Estimates for ideal, clean interfaces

V$_3$Ge(100) [Pm$\bar{3}$n] grown on TiAl$_3$(101) [I4/mmm] / estimated r2SCAN+rVV10 / work of separation: 3.84 J/m²
Ni$_3$Si(100) [Pm$\bar{3}$m] grown on SmRh(100) [Pm$\bar{3}$m] / estimated r2SCAN+rVV10 / work of separation: 4.62 J/m²
CoSi$_2$(110) [Fm$\bar{3}$m] grown on LaAlO$_3$(01$\bar{1}$2) [R$\bar{3}$c] / estimated r2SCAN+rVV10 (remark: this method failed a lab check: work of separation) / work of separation: 1.5 J/m²
Sn(110) [I4$_1$/amd] grown on GaSe(0001) [P6$_3$/mmc] / estimated r2SCAN+rVV10 (remark: this method failed a lab check: work of separation) / work of separation: 0.28 J/m²
Co$_2$AlSi$_2$(11$\bar{2}$0) [P$\bar{3}$m1] grown on Mo$_2$C(101) [Pbcn] / estimated r2SCAN+rVV10 / work of separation: 3.63 J/m²
Ag(110) [Fm$\bar{3}$m] grown on Mo$_3$Ge(100) [Pm$\bar{3}$n] / estimated r2SCAN+rVV10 / work of separation: 2.71 J/m²
Cu(100) [Fm$\bar{3}$m] grown on Ti$_3$InN(110) [Pm$\bar{3}$m] / estimated r2SCAN+rVV10 / work of separation: 3.43 J/m²
Mn$_2$Au(110) [I4/mmm] grown on ZnO$_2$H$_2$(010) [P2$_1$2$_1$2$_1$] / estimated r2SCAN+rVV10 (remark: this method failed a lab check: work of separation) / work of separation: 1.42 J/m²
NbAs$_2$(20$\bar{1}$) [C2/m] grown on Nb(110) [Im$\bar{3}$m] / estimated r2SCAN+rVV10 / work of separation: 4.39 J/m²
HoS(100) [Fm$\bar{3}$m] grown on Sb$_2$AsS$_2$(20$\bar{1}$) [C2/m] / estimated r2SCAN+rVV10 (remark: this method failed a lab check: work of separation) / work of separation: 1.07 J/m²
Ba$_2$OTe(001) [P4/nmm] grown on MgI$_2$(0001) [P$\bar{3}$m1] / estimated r2SCAN+rVV10 / work of separation: 0.23 J/m²
Sn(110) [I4$_1$/amd] grown on Na$_3$P(0001) [P6$_3$/mmc] / estimated r2SCAN+rVV10 (remark: this method failed a lab check: work of separation) / work of separation: 1.03 J/m²
Mo$_2$B(001) [I4/mcm] grown on TmMg(110) [Pm$\bar{3}$m] / estimated r2SCAN+rVV10 / work of separation: 3.52 J/m²
P6/mmm YSi2(10-10) on Cmcm Hf3AlN(021) / estimated r2SCAN+rVV10 / work of separation: 3.34 J/m²
PrMg$_2$(110) [Fd$\bar{3}$m] grown on CdS(110) [F$\bar{4}$3m] / estimated r2SCAN+rVV10 (remark: this method failed a lab check: work of separation) / work of separation: 2 J/m²
YAlO$_3$(100)/CuAu(101) interface / estimated r2SCAN+rVV10 (remark: this method failed a lab check: a work of adhesion's change between two substrates) / work of separation: 1.08 J/m²